# Output of a DFT surrogate

Calculations on the (10$\bar{1}$) surface plane of triclinic RaRhF$_{6}$ in P$\bar{1}$, No. 2 (from the bulk band edges) with ML-r2SCAN+U yield an electron affinity (EA) of 7.20 eV. With ML-DFT-HSE06, we obtain for the (213) surface plane of orthorhombic Zr$_{2}$Sb$_{2}$S$_{7}$ in Imm2, No. 44 (from the bulk band edges) an electron affinity (EA) of 4.63 eV. Calculations on the (110) surface plane of orthorhombic CaFeGaO$_{4}$ in Cmcm, No. 63 (from the bulk band edges) with ML-DFT-HSE06 yield an electron affinity (EA) of 1.66 eV. Calculations on the (0001) surface plane of trigonal SrOsMoO$_{6}$ in P312, No. 149 (from the bulk band edges) with ML-DFT-r2SCAN yield an electron affinity (EA) of 2.56 eV.